Estimated by a model fitted to DFT

P21/m TaS3(10-2) on I4/mmm Pt2Si(101) by surrogate r²SCAN+rVV10 => work of separation 0.76 J/m²
PaAs2 (001) on zirconium nitride (100) by surrogate r²SCAN+rVV10 => work of separation 1.36 J/m²
interface between cerium (111) and rock salt-structured vanadium nitride (001) by surrogate r²SCAN+rVV10 (remark: this method has passed no lab check, and failed one on pairs that react) => work of separation 2.65 J/m²
P4/mmm MnIr(101) on Pm-3m NbIr3(100) by surrogate r²SCAN+rVV10 => work of separation 5.21 J/m²
molybdenum disilicide (101) on Te3SeO8 (001) by surrogate r²SCAN+rVV10 (remark: this method failed a lab check: work of separation) => work of separation 0.61 J/m²
Fm-3m Ir2P(110) on P6/mmm HfB2(0001) by surrogate r²SCAN+rVV10 => work of separation 5.76 J/m²
B13C2 (0001) on tantalum ditelluride (20-1) by surrogate r²SCAN+rVV10 => work of separation 1.34 J/m²
bismuth (0001) on Pt3Ge2 (100) by surrogate r²SCAN+rVV10 => work of separation 1.39 J/m²
zirconium trialuminide (001) on silver (111) by surrogate r²SCAN+rVV10 => work of separation 2.35 J/m²
iridium (111) on PbBi2S4 (001) by surrogate r²SCAN+rVV10 (remark: this method failed a lab check: work of separation) => work of separation 2.03 J/m²
tetragonal yttrium disilicide (001) on nickel carbide (11-23) by surrogate r²SCAN+rVV10 => work of separation 3.71 J/m²
Ta2Ni (211) on Nb5Te4 (100) by surrogate r²SCAN+rVV10 => work of separation 1.94 J/m²
Ibam SiSe2(010) on F-43m TiNiSn(110) by surrogate r²SCAN+rVV10 => work of separation 1.12 J/m²
HoTl (111) on tantalum diantimonide (10-1) by surrogate r²SCAN+rVV10 => work of separation 2 J/m²
I41md NbP(001) on P4/mmm CuAu(110) by surrogate r²SCAN+rVV10 => work of separation 3.67 J/m²
lutetium (0001) on copper diselenide (001) by surrogate r²SCAN+rVV10 => work of separation 4.2 J/m²
YZn (100) on CaNb2O4 (010) by surrogate r²SCAN+rVV10 (remark: this method failed a lab check: work of separation) => work of separation 1.17 J/m²
NbGa3 (101) on rubidium selenide (111) by surrogate r²SCAN+rVV10 (remark: this method failed a lab check: work of separation) => work of separation 0.56 J/m²
Pt5Se4 (001) on gallium(II) sulfide (0001) by surrogate r²SCAN+rVV10 (remark: this method failed a lab check: work of separation) => work of separation 0.34 J/m²
Fd-3m LaNi2(111) on P-3m1 NiTe2(0001) by surrogate r²SCAN+rVV10 => work of separation 1.97 J/m²
F-43m TiCoSb(100) on C2/m Al2O3(100) by surrogate r²SCAN+rVV10 => work of separation 0.82 J/m²
PtCoO2 (01-12) on Mo2GaC (10-12) by surrogate r²SCAN+rVV10 => work of separation 2.36 J/m²
titanium monoxide (201) on lanthanum phosphide (100) by surrogate r²SCAN+rVV10 (remark: this method failed a lab check: work of separation) => work of separation 1.7 J/m²
Cr5B3 (001) on Cu3VS4 (100) by surrogate r²SCAN+rVV10 (remark: this method failed a lab check: work of separation) => work of separation 3.11 J/m²